Surrogate-model predictions

zincblende GaAs [F$\bar{4}$3m, cubic], pair made of the Li interstitial and the O interstitial; ML-predicted DFT-HSE06; binding energy ((Li$_{\mathrm{i}}$-O$_{\mathrm{i}}$)$^{•}$ from Li$_{\mathrm{i}}^{•}$ + O$_{\mathrm{i}}^{×}$, > 0 is attractive): 0.26 eV
h-BN, pair made of Mo replacing B and antisite N on the B sublattice; ML-DFT-HSE06; binding energy ((Mo$_{\mathrm{B}}$-N$_{\mathrm{B}}$)$^{×}$ from Mo$_{\mathrm{B}}^{×}$ + N$_{\mathrm{B}}^{×}$, > 0 is attractive): 1.43 eV
zincblende GaP, pair made of Cd replacing Ga and the vanadium interstitial; estimated DFT-HSE06; binding energy (neutral defects, > 0 is attractive): 2.3 eV
cubic Sc$_2$O$_3$, pair made of C replacing O and C replacing O; ML-estimated DFT-HSE06; binding energy ((C$_{\mathrm{O}}$-C$_{\mathrm{O}}$)′′ from C$_{\mathrm{O}}$′ + C$_{\mathrm{O}}$′, > 0 is attractive): 2.06 eV
wurtzite GaN, pair made of the C interstitial and interstitial Ga; ML-estimated DFT-HSE06; binding energy ((C$_{\mathrm{i}}$-Ga$_{\mathrm{i}}$)$^{••}$ from C$_{\mathrm{i}}^{×}$ + Ga$_{\mathrm{i}}^{••}$, > 0 is attractive): 2.33 eV
zincblende SiC, pair made of Se replacing C and Se replacing C; estimated DFT-HSE06; binding energy ((Se$_{\mathrm{C}}$-Se$_{\mathrm{C}}$)$^{••}$ from Se$_{\mathrm{C}}^{••}$ + Se$_{\mathrm{C}}^{••}$ + 2 e⁻, > 0 is attractive): -1 eV
Si$_2$N$_2$O [Cmc2$_1$, orthorhombic], pair made of As replacing N and the Cl interstitial; ML-predicted DFT-HSE06; binding energy ((As$_{\mathrm{N}}$-Cl$_{\mathrm{i}}$)$^{×}$ from As$_{\mathrm{N}}^{×}$ + Cl$_{\mathrm{i}}^{×}$, > 0 is attractive): 0.91 eV
beta-Ga$_2$O$_3$ [C2/m, monoclinic], pair made of Ag replacing Ga and La replacing Ga; ML-estimated DFT-HSE06; binding energy ((Ag$_{\mathrm{Ga}}$-La$_{\mathrm{Ga}}$)′ from Ag$_{\mathrm{Ga}}$′ + La$_{\mathrm{Ga}}^{×}$, > 0 is attractive): 0.24 eV
wurtzite BeO, pair made of Li replacing Be and an O vacancy; ML-predicted DFT-HSE06; binding energy ((Li$_{\mathrm{Be}}$-V$_{\mathrm{O}}$)′ from Li$_{\mathrm{Be}}$′ + V$_{\mathrm{O}}^{×}$, > 0 is attractive): 0.56 eV
zinc-blende SiGe [F-43m], F on Si's site next to interstitial Cu, an ordered alloy; ML-estimated DFT-HSE06; binding energy (neutral defects, > 0 is attractive): 1.73 eV
HfO2 [Pca21], Li on Hf's site next to N on O's site; ML-DFT-HSE06; binding energy ((Li$_{\mathrm{Hf}}$-N$_{\mathrm{O}}$)′′ from Li$_{\mathrm{Hf}}$′′′ + N$_{\mathrm{O}}^{•}$, > 0 is attractive): 1.25 eV
CuAu-I ordered InGaAs$_2$, pair made of Al replacing In and the Li interstitial, ordered alloy structure; ML-predicted DFT-HSE06; binding energy (Fermi level at the conduction band minimum, > 0 is attractive): -0.11 eV
c-BAs, pair made of Mg replacing B and Zn replacing B; ML-DFT-HSE06; binding energy (Fermi level at the valence band maximum, > 0 is attractive): 0.48 eV
2H-AlN, pair made of K replacing Al and antisite N on the Al sublattice; estimated DFT-HSE06; binding energy ((K$_{\mathrm{Al}}$-N$_{\mathrm{Al}}$)′′′′′ from K$_{\mathrm{Al}}$′′ + N$_{\mathrm{Al}}$′′′, > 0 is attractive): -0.8 eV
Si-I, pair made of a substitutional Pt dopant and the Cu interstitial; ML-estimated DFT-HSE06; binding energy ((Pt$_{\mathrm{Si}}$-Cu$_{\mathrm{i}}$)′ from Pt$_{\mathrm{Si}}$′ + Cu$_{\mathrm{i}}^{×}$, > 0 is attractive): 1.05 eV
rutile GeO$_2$ [P4$_2$/mnm, tetragonal], pair made of B replacing Ge and Mg replacing Ge; estimated DFT-HSE06; binding energy ((B$_{\mathrm{Ge}}$-Mg$_{\mathrm{Ge}}$)′′ from B$_{\mathrm{Ge}}$′ + Mg$_{\mathrm{Ge}}$′, > 0 is attractive): 0.37 eV
zincblende InP [F$\bar{4}$3m, cubic], pair made of B replacing In and an In vacancy; ML-DFT-HSE06; binding energy ((B$_{\mathrm{In}}$-V$_{\mathrm{In}}$)$^{×}$ from B$_{\mathrm{In}}^{×}$ + V$_{\mathrm{In}}^{×}$, > 0 is attractive): 0.16 eV
alpha-Al$_2$O$_3$, pair made of F replacing O and Fe replacing Al; surrogate DFT-HSE06; binding energy ((F$_{\mathrm{O}}$-Fe$_{\mathrm{Al}}$)′′′ from F$_{\mathrm{O}}$′ + Fe$_{\mathrm{Al}}$′′, > 0 is attractive): 1.35 eV
wurtzite ZnO [P63mc], C on O's site next to interstitial Zn; surrogate DFT-HSE06; binding energy ((C$_{\mathrm{O}}$-Zn$_{\mathrm{i}}$)$^{••}$ from C$_{\mathrm{O}}^{×}$ + Zn$_{\mathrm{i}}^{••}$, > 0 is attractive): 0.71 eV
2H-WSe2 [P63/mmc], Ca on W's site next to Ca on W's site; ML-DFT-HSE06; binding energy ((Ca$_{\mathrm{W}}$-Ca$_{\mathrm{W}}$)′ from Ca$_{\mathrm{W}}$′ + Ca$_{\mathrm{W}}^{×}$, > 0 is attractive): 1.64 eV
Ge-I, pair made of a substitutional Cl dopant and a substitutional Cr dopant; surrogate DFT-HSE06; binding energy ((Cl$_{\mathrm{Ge}}$-Cr$_{\mathrm{Ge}}$)$^{×}$ from Cl$_{\mathrm{Ge}}^{×}$ + Cr$_{\mathrm{Ge}}^{×}$, > 0 is attractive): 0.92 eV
α-quartz SiO$_2$, pair made of Be replacing Si and Ge replacing Si; ML-DFT-HSE06; binding energy ((Be$_{\mathrm{Si}}$-Ge$_{\mathrm{Si}}$)$^{×}$ from Be$_{\mathrm{Si}}^{×}$ + Ge$_{\mathrm{Si}}^{×}$, > 0 is attractive): 0.27 eV
m-ZrO$_2$, pair made of Lu replacing Zr and W replacing Zr; ML-predicted DFT-HSE06; binding energy ((Lu$_{\mathrm{Zr}}$-W$_{\mathrm{Zr}}$)$^{•}$ from Lu$_{\mathrm{Zr}}$′ + W$_{\mathrm{Zr}}^{••}$, > 0 is attractive): 0.56 eV
molybdenite (MoS$_2$) [P6$_3$/mmc, hexagonal], pair made of Al replacing Mo and Re replacing Mo; surrogate DFT-HSE06; binding energy ((Al$_{\mathrm{Mo}}$-Re$_{\mathrm{Mo}}$)′′ from Al$_{\mathrm{Mo}}$′′′ + Re$_{\mathrm{Mo}}^{•}$, > 0 is attractive): 1.17 eV